A fitted model's guesses for known or invented materials (not calculations):

ML-r2SCAN+rVV10 gives Ca3ZnGa16Pd4 (R-3m) an E_f of -0.42 eV per atom.
ML-DFT-r2SCAN predicts that the tetragonal ZrTi2Ga5 (114) surface (I4/mmm) has a vacuum work function of 4.32 eV.
ML-DFT-r2SCAN gives monoclinic SrGdMnFeO6 (P21) a G of 93 GPa.
ML-DFT-HSE06 predicts that glassy SiScAlYOx (Si:Sc:Al:Y = 46:23:17:14) (remark: a learned potential made the glass) has an estimated gap with tail states of 5.66 eV.
ML-DFT-r2SCAN gives the orthorhombic HfRhSi (201) surface (Pnma) a vacuum work function of 4.10 eV.
ML-r2SCAN+rVV10 gives titanium nitride (001) on top of Al-terminated vanadium aluminum carbide (0001) (211 MAX type) (remark: this method failed a lab check) a W_sep of 1.55 J/m^2.
ML-r2SCAN+rVV10 gives zinc telluride (110) [F-43m] covered by titanium digermanide (010) [Fddd] (remark: this method failed a lab check) a W_sep of 0.79 J/m^2.
ML-DFT-HSE06 predicts that Ca2LaGa3ZrGe2O14 (C2) (remark: without LO-TO splitting) has a maximum zone-center phonon frequency (no LO-TO splitting) of 845 cm-1.
ML-r2SCAN+rVV10 with HSE06 band edges predicts that ruthenium dioxide (110)/1L-MoSe2 (remark: this method failed a lab check) has an n-type Schottky barrier height of 1.40 eV.
ML-DFT-r2SCAN predicts that ScNi2/aluminum phosphide (001) has an interfacial energy γ of 0.26 J/m^2.
ML-r2SCAN+rVV10 gives bilayer SnBi2S4 (remark: this method failed a lab check) a work of separation W_sep of 0.280 J/m^2.
ML-HSE06 + spin-orbit coupling predicts that In0.125Al0.1875Ga0.6875P/Al0.9375In0.0625P (substrate: AlAs(001)) (remark: this method failed a lab check) has a VBO (In0.125Al0.1875Ga0.6875P relative to In0.0625Al0.9375P) of 0.41 eV.
ML-r2SCAN+rVV10 gives triclinic C8H6O4Se2W (P-1) an estimated VBM–CBM gap of 1.89 eV.
ML-r2SCAN+rVV10 with HSE06 band edges predicts that a tellurium(10-10) [P3121]/iron(II) fluoride (101) [P42/mnm] junction has a VBO (Te relative to FeF2) of 1.12 eV.
ML-DFT-r2SCAN predicts that tetragonal Fe5O4 (P4mm) has a G of 49.0 GPa.
ML-DFT-HSE06 predicts that triclinic HoAgTeS (P-1) has a high-frequency dielectric constant of 7.94.
ML-DFT-r2SCAN predicts that Au in dilute solid solution in hexagonal Zr (zirconium) (P63/mmc) has an enthalpy of dissolution of the solute from its elemental form of -0.70 eV.
ML-r2SCAN+U gives triclinic Li2HfO3 (lithium hafnate) (P-1) a G of 67 GPa.
ML-r2SCAN+rVV10 with HSE06 band edges predicts that P-6m2 TaN(10-10) on F-43m BeS(110) (remark: this method failed a lab check) has an n-type Schottky barrier height of 2.38 eV.
ML-r2SCAN+rVV10 with HSE06 band edges predicts that Cu3Au(111) on top of lanthanum indate (001) (orthorhombic perovskite type) has an n-type Schottky barrier height of 1.77 eV.
ML-r2SCAN and r2SCAN+rVV10 gives RbMgBr3 (P63/mmc) a static dielectric constant ε0 of 8.2.
ML-r2SCAN+rVV10 predicts that V6Si5(011) [Ibam] covered by PZT 50/50 (110) [I4mm] [perovskite (100)] (remark: this method failed a lab check) has a W_sep of 2.09 J/m^2.
ML-DFT-r2SCAN gives Pt2Si on AlP(001) an interfacial energy γ of 0.71 J/m^2.
ML-DFT-r2SCAN predicts that monoclinic Ba6AuZn2V (P21/c) has an estimated VBM–CBM gap of 0.00 eV.
ML-DFT-r2SCAN gives orthorhombic Ca4AgO (Cmcm) an intraband plasma frequency of 3.01 eV.
ML-r2SCAN and r2SCAN+rVV10 predicts that tetragonal Li6Sn3Hg3Se4S8 (I-42m) has a static dielectric constant ε0 of 10.6.
ML-DFT-r2SCAN predicts that a dilute Mn solute in Cr (Im-3m) has an enthalpy of dissolution of the solute from its elemental form of 0.26 eV.
an ML model of the study of a defect (r2SCAN+rVV10, against HSE06's band edges) predicts that Fe on Al's site in AlSCl7 (Pc) (remark: further charges may be stable) has a mid-gap defect formation energy in the most favourable chemical-potential limit of 0.38 eV.
ML-r2SCAN+rVV10 predicts that amorphous Si73C20H7 at 2.129 g/cm³ (remark: a learned potential made the glass) has an E of 106 GPa.
ML-r2SCAN+rVV10 with HSE06 band edges predicts that Pm-3m Ti3InN(111) on Pna21 BiInO3(010) (remark: this method failed a lab check) has an n-type Schottky barrier height of 1.45 eV.
ML-DFT-r2SCAN predicts that Hf15V6Sn3Sb9P10 (P-1) has an electron-phonon resistivity at 300 K of 93 μΩ·cm.
ML-r2SCAN+U predicts that monoclinic KLuYSbO6 (C2) (T/K = 300) has an isotopically pure lattice thermal conductivity of 5.2 W/m-K.